Estimated by a model fitted to DFT

{"compound": "GaAs", "system": "Si hopping between interstitial positions, q=+4", "method": "ML-predicted r²SCAN", "migration barrier [eV]": 1.69}
{"compound": "C", "space_group": "#227", "system": "vacancy-mediated I diffusion on the C sublattice, diamond-cubic, q=-1", "method": "estimated HSE", "migration barrier [eV]": 9.95}
{"compound": "ZrO2", "space_group": "#14", "system": "vacancy-mediated Mo diffusion on the Zr sublattice, monoclinic, q=-2", "method": "ML-estimated r²SCAN", "migration barrier [eV]": 3.1}